Estimates, from a fitted model

Columns: ML-estimated formation enthalpy per atom [eV/atom]; ML-estimated characteristic Debye temperature [kelvins]; ML-estimated melting temperature [kelvins]; ML-estimated coefficient of thermal conductivity [W m⁻¹ K⁻¹]
CaCeO3: -3.56 452 2220 4.51
V6Tl2Se6: -0.74 214 1444 1.50
Li2SI2O4F10: -1.82 219 447 0.71
NaAs3: -0.19 194 694 1.69
Sn4Pd17: -0.41 259 1520 43.6
TbZn3: -0.40 301 1213 21.3
K0.2Li1.8ZrO3: -3.04 573 1793 2.54
ZrO5Cr: -2.51 371 1454 4.15
WLi3N3: -0.76 419 1247 4.69
NbC2: -0.34 841 2954 61
NiAl6 (Cmcm): -0.24 487 1002 56
MnSi3: -0.22 729 1402 8.3
Zn22TiCe2Au: -0.23 299 1104 16.5
W3Cs2O10: -2.29 256 1236 1.89
MnPbO4: -1.42 402 1397 5.4
Ni1.4Fe1.6O4: -1.56 541 1747 9.7
CePF: -2.83 330 1821 2.72
GaNa3H6: -0.18 376 583 2.27
SbSeCl (Pnma): -0.56 165 658 1.11
Mn2.85Ni0.15Al2Si3O12: -2.94 724 1769 4.07
P3O4F: -1.95 255 415 2.98
Sm4MnTe4O4: -2.49 226 1679 1.79
PtTl4NbAlPr: -0.35 174 1155 11.7
Mn2La2O2: -2.08 317 1869 4.30